a-ZrO2-SiO2-K2O (molar ratio 69.2:22.7:8.1) by ML-r2SCAN+rVV10 (remark: a learned potential made the glass) -> formation energy -3.39 eV/atom
a-Al0.69Ca0.19Si0.12O0.52N0.63 by ML-r2SCAN+rVV10 (remark: a learned potential made the glass) -> formation energy -2.15 eV/atom